1. amorphous Sb14Ge7Ga7S72: ML-r2SCAN+D3 (remark: a learned potential made the glass) formation energy -0.20 eV/atom
2. amorphous Si86Y14 oxynitride with 34% N: ML-r²SCAN (remark: a learned potential made the glass) formation energy -2.30 eV/atom
3. amorphous Ta65Al30Sb5 oxide: ML-r²SCAN (remark: a learned potential made the glass) formation energy -2.92 eV/atom
4. amorphous Si13As9Te78 (at.%): ML-r2SCAN+D3 (remark: a learned potential made the glass) formation energy 0.08 eV/atom
5. a-Si0.76La0.24O1.64N0.16: ML-r²SCAN (remark: a learned potential made the glass) formation energy -2.92 eV/atom
6. amorphous Si0.54Al0.46O1.118N0.435: ML-r²SCAN (remark: a learned potential made the glass) formation energy -2.40 eV/atom
7. amorphous As40Ge5Si10S35Se10: ML-r2SCAN+D3 (remark: a learned potential made the glass) formation energy -0.17 eV/atom
8. a-Ge0.85Ti0.08Mg0.07O1.11N0.55: ML-r²SCAN (remark: a learned potential made the glass) formation energy -1.65 eV/atom
9. amorphous Si0.85Ta0.15O1.668N0.271: ML-r²SCAN (remark: a learned potential made the glass) formation energy -2.58 eV/atom
10. amorphous S53Si42Y5 oxynitride with 28% N: ML-r²SCAN (remark: a learned potential made the glass) formation energy -2.03 eV/atom
11. amorphous Si0.84Al0.16O1.78N0.094: ML-r²SCAN (remark: a learned potential made the glass) formation energy -2.81 eV/atom
12. amorphous As56Y44 oxide: ML-r²SCAN (remark: a learned potential made the glass) formation energy -2.70 eV/atom